Approximate values from a learned model for known or invented materials (not calculations)

Calculations on triclinic Bi3SbTe6As4O35 (P1, #1) with ML-r²SCAN with spin–orbit coupling yield a conduction spin splitting of 7.2 meV.